Machine-learning estimates (not first-principles results):

Calculations on a hexagonal perovskite Ba₅Nb₄O₁₅(0001)/tetragonal RbN₃(112) stack with ML-r²SCAN+rVV10 with HSE06 band edges yield a valence band offset (Ba₅Nb₄O₁₅ relative to RbN₃) of -0.9 eV.
With ML-r²SCAN+rVV10 with HSE06 band edges, we obtain for a cubic RbI(100)/trirutile Bi₂MgO₆(110) stack a valence band offset (RbI relative to Bi₂MgO₆) of 0.8 eV.
Calculations on an orthorhombic PdS₂(001)/tetragonal AlInAs₂(112) [zincblende (110)] stack with ML-r²SCAN+rVV10 with HSE06 band edges yield a valence band offset (PdS₂ relative to AlInAs₂) of 0.1 eV.
With ML-r²SCAN+rVV10 with HSE06 band edges, we obtain for an orthorhombic SrZnO₂(001)/rhombohedral Ga₂O₃(10-11) stack, coincidence cell 2 a valence band offset (SrZnO₂ relative to Ga₂O₃) of 1.2 eV.
With ML-r²SCAN+rVV10 with HSE06 band edges, we obtain for a trigonal Te(10-10)/tetragonal SrAu₂O₄(100) stack a valence band offset (Te relative to SrAu₂O₄) of 1.9 eV.
With ML-r²SCAN+rVV10 with HSE06 band edges, we obtain for a rhombohedral La₄Ti₃O₁₂(10-14)/cubic BeSe(100) stack a valence band offset (La₄Ti₃O₁₂ relative to BeSe) of -2.7 eV.
Calculations on an emplectite BiCuS₂(001)/PbFCl-type LaSF(101) stack, coincidence cell 2 with ML-r²SCAN+rVV10 with HSE06 band edges yield a valence band offset (BiCuS₂ relative to LaSF) of 0.7 eV.
With ML-r²SCAN+rVV10 with HSE06 band edges, we obtain for an orthorhombic SiS₂(100)/TiO₂(101) (P4₂/mnm) stack a valence band offset (SiS₂ relative to TiO₂) of 0.3 eV.
With ML-r²SCAN+rVV10 with HSE06 band edges, we obtain for a rhombohedral RbNdS₂(0001)/rock-salt MgO(100) stack (remark: 4f levels left out) a valence band offset (RbNdS₂ relative to MgO) of 3.8 eV.
With ML-r²SCAN+rVV10 with HSE06 band edges, we obtain for a rock-salt LuN(100)/cubic Si(110) stack a valence band offset (LuN relative to Si) of -0.4 eV.
With ML-r²SCAN+rVV10 with HSE06 band edges, we obtain for a rhombohedral RbIO₃(11-20)/cubic ZnGa₂O₄(110) stack a valence band offset (RbIO₃ relative to ZnGa₂O₄) of 0.4 eV.
Calculations on a scheelite-type SrZnF₄(001)/orthorhombic La₃TaO₇(110) stack with ML-r²SCAN+rVV10 with HSE06 band edges yield a valence band offset (SrZnF₄ relative to La₃TaO₇) of -3.4 eV.
With ML-r²SCAN+rVV10 with HSE06 band edges, we obtain for an orthorhombic ScAlN₂(010) [wurtzite (10-10)]/cubic SrO(100) stack, coincidence cell 2 a valence band offset (ScAlN₂ relative to SrO) of 1.7 eV.
Calculations on a cubic RbF(100)/α-B₆O(01-12) stack with ML-r²SCAN+rVV10 with HSE06 band edges yield a valence band offset (RbF relative to B₆O) of -3.9 eV.
Calculations on I-42m Zr3GeO8(001) on Fd-3m Gd2Ti2O7(100) with ML-r²SCAN+rVV10 with HSE06 band edges (remark: 4f levels left out) yield a valence band offset (Zr₃GeO₈ relative to Gd₂Ti₂O₇) of 0.2 eV.
Calculations on an orthorhombic CaZrO₃(001)/cubic CuBr(110) stack with ML-r²SCAN+rVV10 with HSE06 band edges yield a valence band offset (CaZrO₃ relative to CuBr) of -2.4 eV.
With ML-r²SCAN+rVV10 with HSE06 band edges, we obtain for an antifluorite Na₂O(111)/monoclinic As₂S₃(010) stack a valence band offset (Na₂O relative to As₂S₃) of 1.1 eV.
Calculations on Cmcm InPO4(010) on Pnma SrGd2O4(001) with ML-r²SCAN+rVV10 with HSE06 band edges (remark: 4f levels left out) yield a valence band offset (InPO₄ relative to SrGd₂O₄) of -1.5 eV.
With ML-r²SCAN+rVV10 with HSE06 band edges, we obtain for a trigonal Si₃N₄(10-10)/rhombohedral CrBr₃(0001) stack a valence band offset (Si₃N₄ relative to CrBr₃) of 1.1 eV.
With ML-r²SCAN+rVV10 with HSE06 band edges, we obtain for a hexagonal CaAgAs(10-10)/orthorhombic MgSiN₂(010) stack a valence band offset (CaAgAs relative to MgSiN₂) of 2.9 eV.
Calculations on an orthorhombic Ag₂GeS₃(010)/rhombohedral CaPdF₆(01-12) stack with ML-r²SCAN+rVV10 with HSE06 band edges yield a valence band offset (Ag₂GeS₃ relative to CaPdF₆) of 3.3 eV.
Calculations on a post-perovskite CaPtO₃(010)/4H SiC(10-10) stack with ML-r²SCAN+rVV10 with HSE06 band edges yield a valence band offset (CaPtO₃ relative to SiC) of -0.8 eV.
Calculations on a rhombohedral RbHoS₂(10-14)/rhombohedral Ca₂AsI(0001) stack with ML-r²SCAN+rVV10 with HSE06 band edges (remark: 4f levels left out) yield a valence band offset (RbHoS₂ relative to Ca₂AsI) of -0.2 eV.
Calculations on a cubic BeS(110)/PbFCl-type LaSF(101) stack, coincidence cell 3 with ML-r²SCAN+rVV10 with HSE06 band edges yield a valence band offset (BeS relative to LaSF) of 0.1 eV.
Calculations on R-3m RbTbSe2(10-14) on F-43m ZnTe(110) with ML-r²SCAN+rVV10 with HSE06 band edges (remark: 4f levels left out) yield a valence band offset (RbTbSe₂ relative to ZnTe) of -0.5 eV.
Calculations on an orthorhombic antiperovskite Ba₃GeO(010)/cubic Si(110) stack, coincidence cell 3 with ML-r²SCAN+rVV10 with HSE06 band edges yield a valence band offset (Ba₃GeO relative to Si) of 0.4 eV.
Calculations on a foordite SnNb₂O₆(100)/cubic BaZrO₃(100) stack, coincidence cell 3 with ML-r²SCAN+rVV10 with HSE06 band edges yield a valence band offset (SnNb₂O₆ relative to BaZrO₃) of 1.4 eV.
With ML-r²SCAN+rVV10 with HSE06 band edges, we obtain for P63mc GaN(11-20) on Pnma GeS(100) a valence band offset (GaN relative to GeS) of -1.3 eV.
Calculations on a cubic SrTiO₃(100)/half-Heusler TmNiSb(110) stack with ML-r²SCAN+rVV10 with HSE06 band edges (remark: 4f levels left out) yield a valence band offset (SrTiO₃ relative to TmNiSb) of -3.3 eV.
Calculations on a trigonal ZrS₂(0001)/cubic GaP(110) stack with ML-r²SCAN+rVV10 with HSE06 band edges yield a valence band offset (ZrS₂ relative to GaP) of -0.9 eV.
With ML-r²SCAN+rVV10 with HSE06 band edges, we obtain for Pnma BaCl2(001) on Fd-3m Ge(100) a valence band offset (BaCl₂ relative to Ge) of -3.8 eV.
Calculations on a rhombohedral BaSnF₆(01-12)/trigonal GaAsO₄(0001) stack with ML-r²SCAN+rVV10 with HSE06 band edges yield a valence band offset (BaSnF₆ relative to GaAsO₄) of -2.0 eV.